Answer: the room-temperature ML-estimated fundamental band gap of Cs0.25Na0.75F (cesium sodium fluoride) is 10.11 electronvolts.

Re: ML-estimated bandgap of KBiW2O6
It's 1.48 eV.